Estimates for ideal, clean interfaces

Task: estimate the estimated r2SCAN+rVV10 result for body-centered cubic Mo(110) deposited on hexagonal Ta3AlC2(0001).
Answer: ideal work of separation 5.59 J m-2

Q: What does estimated r2SCAN+rVV10 give for hexagonal Nb5N6(10-12) deposited on hexagonal TiSe(10-10)?
A: The ideal work of separation is 1.29 J m-2.

Task: estimate the estimated r2SCAN+rVV10 result for cubic Ca(100) deposited on cubic LaP(100) (remark: this method failed a lab check: work of separation).
Answer: ideal work of separation 1.15 J m-2

Task: estimate the estimated r2SCAN+rVV10 result for face-centered cubic Ni(111) deposited on hexagonal WSe2(0001) (remark: this method failed a lab check: work of separation).
Answer: ideal work of separation 1.23 J m-2

Q: What does estimated r2SCAN+rVV10 give for a film of Cr(110) on Ca-terminated CaZrO3(010) (remark: this method failed a lab check: a work of adhesion's change between two substrates)?
A: The ideal work of separation is 1.3 J m-2.

Task: estimate the estimated r2SCAN+rVV10 result for a film of Hf(0001) on Ti-terminated CaTiO3(010) (remark: this method failed a lab check: a work of adhesion's change between two substrates).
Answer: ideal work of separation 2.83 J m-2

Task: estimate the estimated r2SCAN+rVV10 result for tetragonal TiSb2(101) deposited on cubic YIr2(110).
Answer: ideal work of separation 3.24 J m-2

Task: estimate the estimated r2SCAN+rVV10 result for hexagonal close-packed Os(0001) deposited on cubic LaB6(111).
Answer: ideal work of separation 3.42 J m-2

Task: estimate the estimated r2SCAN+rVV10 result for a film of Ni(001) on C-terminated W2C(110) (remark: this method has passed no lab check, and failed one on pairs that react).
Answer: ideal work of separation 3.78 J m-2

Q: What does estimated r2SCAN+rVV10 give for hexagonal Ti2InN(10-10) deposited on tetragonal NbRu(110)?
A: The ideal work of separation is 2.63 J m-2.

Task: estimate the estimated r2SCAN+rVV10 result for P6/mmm ThIr5(10-10) on Fm-3m ScB12(110).
Answer: ideal work of separation 4.25 J m-2

Task: estimate the estimated r2SCAN+rVV10 result for cubic SrO(100) deposited on orthorhombic Sr3Sn2O7(100).
Answer: ideal work of separation 0.62 J m-2

Q: What does estimated r2SCAN+rVV10 give for cubic ScB12(110) deposited on tetragonal Sr2ZnN2(001) (remark: this method failed a lab check: work of separation)?
A: The ideal work of separation is 1.81 J m-2.

Task: estimate the estimated r2SCAN+rVV10 result for I41/amd HfSiO4(110) on C2/m MgV2O6(001).
Answer: ideal work of separation 1.16 J m-2

Q: What does estimated r2SCAN+rVV10 give for cubic ScPt(110) deposited on cubic Ir(111)?
A: The ideal work of separation is 4.14 J m-2.

Q: What does estimated r2SCAN+rVV10 give for AgMg(110) on YF3(001) (β-YF3 structure) (remark: this method failed a lab check: a work of adhesion's change between two substrates)?
A: The ideal work of separation is 0.68 J m-2.

Q: What does estimated r2SCAN+rVV10 give for R-3c FeBO3(0001) on P-3m1 CaCd2As2(10-11)?
A: The ideal work of separation is 1.16 J m-2.

Task: estimate the estimated r2SCAN+rVV10 result for orthorhombic Pd3Te2(010) deposited on cubic CdS(110) (remark: this method failed a lab check: work of separation).
Answer: ideal work of separation 0.83 J m-2

Task: estimate the estimated r2SCAN+rVV10 result for P4/mbm Hf3Si2(100) on I-42d CuInS2(101) (remark: this method failed a lab check: work of separation).
Answer: ideal work of separation 2.68 J m-2

Task: estimate the estimated r2SCAN+rVV10 result for hexagonal Zr5Si3(0001) deposited on cubic CaF2(111) (remark: this method failed a lab check: work of separation).
Answer: ideal work of separation 0.88 J m-2

Q: What does estimated r2SCAN+rVV10 give for a film of Y(0001) on Li2O(110) (remark: this method failed a lab check: a work of adhesion's change between two substrates)?
A: The ideal work of separation is 1.46 J m-2.

Task: estimate the estimated r2SCAN+rVV10 result for Cmcm BaPd(010) on Fm-3m YH2(111).
Answer: ideal work of separation 0.67 J m-2

Task: estimate the estimated r2SCAN+rVV10 result for L21 Co2MnGe(110) deposited on orthorhombic V3B4(001).
Answer: ideal work of separation 4.67 J m-2

Q: What does estimated r2SCAN+rVV10 give for I4/mcm Zr2Ni(110) on Pm-3m TaIr3(100)?
A: The ideal work of separation is 5.69 J m-2.